| Crystal | Symmetry | Functional | Ionization potential (IP) [eV] |
|---|---|---|---|
| LuBi2O4Br(110) slab | P4/mmm, No. 123 | ML-r2SCAN+rVV10 | 5.90 |
| Rb2CdO2(100) slab | Pbcn, No. 60 | ML-r2SCAN | 2.69 |
| Nb2W2O11(101) slab | C2/m, No. 12 | ML-r2SCAN+rVV10 | 7.92 |
| Cr2TeSe2(010) slab | P2_1/c, No. 14 | ML-r2SCAN+rVV10 | 5.18 |